ML estimates for possibly hypothetical materials

| Crystal | Space group | Case | Functional | Remark | Result |
|---|---|---|---|---|---|
| Ca1 Fe1 O8 S2 | C2/m, monoclinic | T/K = 300 | ML-r²SCAN+U | - | isotopically pure lattice thermal conductivity 2.16 W/(m K) |
| Al1 Ca1 F6 Na1 | P42nm, tetragonal | - | ML-hybrid DFT (HSE06) | - | estimated band gap 9.43 eV |
| Ca3PbSe4 | I4/mmm | Ca on Se's site | ML-r²SCAN+rVV10 with HSE06 band edges | further charges may be stable | transition level above valence band (0/-1) 1.48 eV |
| Ag3Sb/CdTe (110) stack | - | - | ML-r²SCAN with HSE06 band edges | this method failed a lab check | electron barrier 0.35 eV |
| rhombohedral Bi2Te2S (0001)/tetragonal CsAuCl3 (112) heterostructure | - | - | ML-r²SCAN+rVV10 with HSE06 band edges | - | valence offset (film less substrate) 0.71 eV |
| amorphous Mo79Te21 oxide | - | - | ML-r²SCAN+rVV10 | a learned potential made the glass | Young's modulus 44.2 GPa |
| Cu2 Ge1 Ra1 S4 | I-42m, tetragonal | - | ML-hybrid DFT (HSE06) | - | estimated band gap 2.13 eV |
| YB12/ZnO (000-1) stack | - | - | ML-DFT (r2SCAN) | - | interface energy -1.76 J/m² |
| Cr6 Mg5 V1 | Cmmm, orthorhombic | - | ML-DFT (r2SCAN) | - | plasma frequency 2.77 eV |
| Ta0.57Zr0.25Y0.18O2.195 glass | - | - | ML-r²SCAN with HSE06's shift | a learned potential made the glass; this method failed a lab check | estimated Tauc gap 4.82 eV |
| Nb0.73La0.15Zr0.12O2.29 glass | - | - | ML-DFT (r2SCAN) | a learned potential made the glass | static dielectric constant 23.5 |
| K2(SH)Br | P21/m | - | ML-r²SCAN+rVV10 | - | bulk modulus 15.6 GPa |
| cubic PtP2 (110)/tetragonal MgAs4 (100) heterostructure, coincidence cell 2 | - | - | ML-r²SCAN+rVV10 with HSE06 band edges | - | valence offset (film less substrate) -0.32 eV |
| Mg2ZrPt9 | P4/mmm | (001) surface | ML-DFT (r2SCAN) | - | adsorption energy of H by r2SCAN -0.67 eV |
| Pd2 Pt1 Sn1 | P4/mmm, tetragonal | - | ML-hybrid DFT (HSE06) | - | estimated band gap 0.00 eV |
| Ge2 Mg1 O5(100) surface | Cmcm, orthorhombic | from the bulk band edges | ML-hybrid DFT (HSE06) | - | ionization potential 8.00 eV |